| Compound | Theory | Remark | Schottky barrier to the conduction band [eV] |
|---|---|---|---|
| Sn(101)/1L HfSe$_2$ junction | ML-r2SCAN+rVV10 with HSE06 band edges | this method failed a lab check | 0.2 |
| NiAl(110)/1L ZrS$_2$ junction | ML-r2SCAN+rVV10 with HSE06 band edges | this method failed a lab check | 0.4 |